Estimated by a model fitted to DFT

Q: What does ML-r2SCAN+rVV10 give for tetragonal Co2B (211) on tetragonal CuGaSe2 (110) (remark: this method failed a lab check: work of separation)?
A: The work of separation is 1.78 J/m2.

Task: estimate the ML-r2SCAN+rVV10 result for orthorhombic KAuO2 (010) on cubic GaSb (110).
Answer: work of separation 0.25 J/m2

Q: What does ML-r2SCAN+rVV10 give for C11b TaNi2 (001) on bct In (001)?
A: The work of separation is 2.73 J/m2.

Q: What does ML-r2SCAN+rVV10 give for hexagonal Hf (0001) on tetragonal Ca4Sb2O (001) (remark: this method failed a lab check: work of separation)?
A: The work of separation is 1.39 J/m2.

Task: estimate the ML-r2SCAN+rVV10 result for monoclinic La2Si2O7 (011) on orthorhombic Bi2SiO5 (110).
Answer: work of separation 1.61 J/m2

Q: What does ML-r2SCAN+rVV10 give for monoclinic Hf2Te (100) on SiO2 (100) [I-42d] (remark: this method failed a lab check: work of separation)?
A: The work of separation is 2.12 J/m2.

Q: What does ML-r2SCAN+rVV10 give for R3c Ag3AsS3(11-20) on I-42m Cu2ZnSiTe4(001)?
A: The work of separation is 0.73 J/m2.

Task: estimate the ML-r2SCAN+rVV10 result for tetragonal Si3Ge (112) [diamond structure (110)] on monoclinic Ga2Se3 (010).
Answer: work of separation 1.7 J/m2

Task: estimate the ML-r2SCAN+rVV10 result for C2/c BiVO4(010) on P4/mmm K2PdCl4(001).
Answer: work of separation 0.23 J/m2

Q: What does ML-r2SCAN+rVV10 give for tetragonal TiAlN2 (001) [rock salt (100)] on orthorhombic Nb5B6 (010)?
A: The work of separation is 3.09 J/m2.

Task: estimate the ML-r2SCAN+rVV10 result for face-centered cubic Au (111) on MgCu2-type ZrW2 (110).
Answer: work of separation 4.23 J/m2

Task: estimate the ML-r2SCAN+rVV10 result for full-Heusler Co2FeSi (111) on cubic ZrC (100).
Answer: work of separation 3.74 J/m2